Approximate values from a learned model:

Crystal, Space group, System, Method, Defect formation enthalpy ΔH_f [eV]
tetragonal ZrRh9In2, "P4/n, No. 85", "neutral In vacancy (V_{In}), In-rich", ML-r²SCAN, 3.27
monoclinic Sc2B3N5, "P21/c, No. 14", "neutral N vacancy (V_{N}), N-rich", ML-r²SCAN, 3.82
monoclinic PtAg4Au3, "C2/m, No. 12", "neutral Ag vacancy (V_{Ag}), Ag-rich", ML-r²SCAN, 0.76
monoclinic SbAsSe4, "C2, No. 5", "neutral As vacancy (V_{As}), As-rich", ML-r²SCAN, 1.70
hexagonal Li4PtAu, "P6/mmm, No. 191", "neutral Pt vacancy (V_{Pt}), Pt-rich", ML-r²SCAN, 1.85
monoclinic MgWO4, "P2/c, No. 13", "neutral Mg vacancy (V_{Mg}), Mg-rich", ML-r²SCAN, 10.05
rhombohedral NbGaSnPb2O8, "R3, No. 146", "neutral O vacancy (V_{O}), O-rich", ML-r2SCAN+U, 4.24
tetragonal ordered Ba0.5Ca0.5Pt, "P-421m, No. 113", "neutral Ba vacancy (V_{Ba}), Ba-rich", ML-r²SCAN, 3.35
TlGa2FeCu6O9, Pm-3m, "neutral O vacancy, O-rich", ML-r2SCAN+U, 3.19
WRe8C, R3m, "neutral C vacancy, C-rich", ML-r²SCAN, 1.04
orthorhombic NaCuAs2Se4, "Fmm2, No. 42", "neutral Cu vacancy (V_{Cu}), Cu-rich", ML-r2SCAN+rVV10, 0.55
monoclinic ordered Sr0.5Ca0.5Si0.75Ge0.25H2O4, "P2, No. 3", "neutral Ge vacancy (V_{Ge}), Ge-rich", ML-r²SCAN, 8.36
monoclinic CaHfPbO5, "C2/c, No. 15", "neutral O vacancy (V_{O}), O-rich", ML-r²SCAN, 1.87
cubic Zr3Ti7Zn3Si3N, "Fd-3m, No. 227", "neutral Zr vacancy (V_{Zr}), Zr-rich", ML-r²SCAN, 3.48
Tl2CdSnTe4, I-42m, "neutral Te vacancy, Te-rich", ML-r2SCAN+rVV10, 1.35
CaNiW2O8, P2/c, "neutral O vacancy, O-rich", ML-r2SCAN+U, 5.16
trigonal Pd2Ge, "P-3, No. 147", "neutral Pd vacancy (V_{Pd}), Pd-rich", ML-r²SCAN, 1.12
triclinic Ba4V2In2Ga3N11, "P1, No. 1", "neutral N vacancy (Vac_{N}), N-rich", ML-r²SCAN, 1.84
monoclinic MnZr5N6, "C2/m, No. 12", "neutral N vacancy (V_{N}), N-rich", ML-r²SCAN, 3.28
Zr2TiBe3, R-3m, "neutral Be vacancy, Be-rich", ML-r²SCAN, 2.13
orthorhombic CoSbS, "Pmn21, No. 31", "neutral Sb vacancy (V_{Sb}), Sb-rich", ML-r²SCAN, 2.42
tetragonal ordered MgIn0.25Ga1.75SnN4, "I-4, No. 82", "neutral N vacancy (V_{N}), N-rich", ML-r²SCAN, 1.77
Y2Ge, R-3, "neutral Ge vacancy, Ge-rich", ML-r²SCAN, 3.32
rhombohedral TlFeO3, "R3c, No. 161", "neutral O vacancy (V_{O}), O-rich", ML-r2SCAN+U, 1.97
hexagonal SiAl2N3, "P-6, No. 174", "neutral N vacancy (V_{N}), N-rich", ML-r²SCAN, 4.89
triclinic Pt3Ge4IrSe4, "P1, No. 1", "neutral Se vacancy (V_{Se}), Se-rich", ML-r2SCAN+rVV10, 2.62
orthorhombic Sc2InN2, "Pmmn, No. 59", "neutral N vacancy (V_{N}), N-rich", ML-r²SCAN, 3.24
orthorhombic Mg2Pd8Si, "Immm, No. 71", "neutral Pd vacancy (V_{Pd}), Pd-rich", ML-r²SCAN, 1.19
tetragonal Zr4NpUC4N2, "I-4, No. 82", "neutral N vacancy (V_{N}), N-rich", ML-r²SCAN, 3.82
orthorhombic YHfTi2Ta3N10, "Amm2, No. 38", "neutral N vacancy (V_{N}), N-rich", ML-r²SCAN, 1.37
BaMg2Au, Cmcm, "neutral Ba vacancy, Ba-rich", ML-r²SCAN, 2.04
monoclinic C14H13NO, "Pc, No. 7", "neutral C vacancy (V_{C}), C-rich", ML-r²SCAN, 0.20